Estimates, from a fitted model

For each compound: ML-estimated volume per atom [Å³]; ML-estimated formation enthalpy [eV/atom]
CsCuUTe3 is 34, -0.97
HoU2B15 is 9.8, -0.51
NpGe2 is 21, -0.46
PuTe2 is 29, -1.22
ThMg3 is 25, -0.06
O3Th2 [P-3m1] is 16.0, -3.73
SrCs4U3O12 is 18.4, -3.05
U2BiSb is 31, -0.54
ThGe4 is 21, -0.40
Rb3ThAgAs4S10 is 27, -0.84
Cs2UNb6Cl15Se3 is 25, -1.68
KTbAm6PdO12 is 14.6, -3.17
NpNaB5O11F [P21/c] is 11.5, -2.77
NpSc is 23, -0.10
Na6UMo4O17.28N0.72 is 15.0, -2.23
URhSe0.1S2.9 [Pnma] is 19.0, -1.25
U3Co3Sn4 is 20, -0.33
NpPt2Ge1.99Si0.01 is 18.4, -0.75
ThSe2WO9 is 14.1, -2.03
UNb1.2As1.8O10 is 14.9, -2.33
Li7U3ScGe2O18 is 11.8, -2.82
PuGe is 23, -0.74
ThRu2N2 is 13.3, -0.81
U2BiO2 is 20, -2.43
UNb3Cl11O5 is 24, -2.03
ThBN is 13.8, -1.43
K3U0.8Th0.2O2F5 is 17.5, -3.25
RbTh2O6 is 16.3, -3.15
F24MnN4Pa2Se4 is 15.9, -2.29
U2TaN2 [P-3m1] is 15.4, -1.22
KUV3O11 is 15.4, -2.65
ThMnTe3 is 29, -1.08